Estimated by a model fitted to DFT

estimated r2SCAN+rVV10 gives a film of orthorhombic CaTi$_{2}$O$_{4}$(021) on bct In(110) a work of separation of 2.07 J/m².
estimated r2SCAN+rVV10 gives a film of CsCl-type VTc(110) on cubic ScB$_{12}$(110) a work of separation of 5.43 J/m².
estimated r2SCAN+rVV10 predicts that W(110) on YSi(111) (CrB structure) (remark: this method has passed no lab check, and failed one on pairs that react) has a work of separation of 3.31 J/m².
estimated r2SCAN+rVV10 gives a film of face-centered cubic Rh(111) on cubic BAs(110) (remark: this method failed a lab check: work of separation) a work of separation of 3.48 J/m².
estimated r2SCAN+rVV10 predicts that a film of α-Ta(110) on rhombohedral KErTe$_{2}$(10$\bar{1}$4) (remark: this method failed a lab check: work of separation) has a work of separation of 1.52 J/m².
estimated r2SCAN+rVV10 gives a film of tetragonal Mn$_{2}$Au(110) on tetragonal LaOF(101) (remark: this method failed a lab check: work of separation) a work of separation of 0.95 J/m².
estimated r2SCAN+rVV10 gives a film of tetragonal Sn(110) on tetragonal Ba$_{3}$In$_{2}$O$_{6}$(001) (remark: this method failed a lab check: work of separation) a work of separation of 0.78 J/m².
estimated r2SCAN+rVV10 predicts that a film of hexagonal Pm(0001) on cubic Laves phase YPt$_{2}$(110) has a work of separation of 3.16 J/m².
estimated r2SCAN+rVV10 gives a film of body-centered cubic Nb(100) on orthorhombic HfSi(110) a work of separation of 3.59 J/m².
estimated r2SCAN+rVV10 gives Au(111)/WSi$_{2}$(110) (remark: this method has passed no lab check, and failed one on pairs that react) a work of separation of 2.6 J/m².
estimated r2SCAN+rVV10 predicts that a film of tetragonal Ta$_{2}$Si(112) on hexagonal MoP(0001) has a work of separation of 5.24 J/m².
estimated r2SCAN+rVV10 gives a film of hexagonal YSi$_{2}$(10$\bar{1}$0) on tetragonal V$_{3}$B$_{2}$(201) a work of separation of 3.38 J/m².
estimated r2SCAN+rVV10 gives F-43m TmNiSb(110) on Fd-3m MgSc2S4(110) a work of separation of 1.33 J/m².
estimated r2SCAN+rVV10 gives a film of cubic ZrRh$_{3}$(100) on cubic ZnAl$_{2}$O$_{4}$(100) (remark: this method failed a lab check: work of separation) a work of separation of 3.11 J/m².
estimated r2SCAN+rVV10 gives a film of tetragonal NbP(001) on tetragonal Sr$_{2}$ZnN$_{2}$(001) (remark: this method failed a lab check: work of separation) a work of separation of 2.06 J/m².
estimated r2SCAN+rVV10 predicts that R-3c Ti2O3(01-12) on P21/c MoO2(100) has a work of separation of 3.48 J/m².
estimated r2SCAN+rVV10 predicts that a film of Fe2P-type Pd$_{2}$Si(11$\bar{2}$1) on body-centered cubic Nb(111) has a work of separation of 3.84 J/m².
estimated r2SCAN+rVV10 predicts that P63/mmc NbSe2(0001) on R-3m RbNdO2(0001) (remark: this method failed a lab check: work of separation) has a work of separation of 0.55 J/m².
estimated r2SCAN+rVV10 predicts that a film of orthorhombic perovskite SrNbO$_{3}$(100) on orthorhombic LaScO$_{3}$(100) (remark: this method failed a lab check: work of separation) has a work of separation of 2.91 J/m².
estimated r2SCAN+rVV10 predicts that a film of cubic MgPd(110) on hexagonal CuS(0001) has a work of separation of 1.8 J/m².
estimated r2SCAN+rVV10 gives Pm-3m TiTc(100) on R-3m KLaTe2(0001) (remark: this method failed a lab check: work of separation) a work of separation of 0.39 J/m².
estimated r2SCAN+rVV10 gives a film of SiO$_{2}$(100) (I$\bar{4}$2d) on orthorhombic Si$_{2}$CN$_{4}$(100) a work of separation of 1.87 J/m².
estimated r2SCAN+rVV10 predicts that I4/mcm Cr5B3(001) on I-42m Cu2ZnGeSe4(001) (remark: this method failed a lab check: work of separation) has a work of separation of 3.39 J/m².
estimated r2SCAN+rVV10 predicts that a film of tetragonal CrO$_{2}$(101) on body-centered cubic V(110) has a work of separation of 4.75 J/m².